Machine-learning estimates, not calculations

Calculations on interstitial Na next to interstitial O in monoclinic HfO2 with surrogate HSE06 yield a binding energy with pair and constituents neutral of 3.27 eV.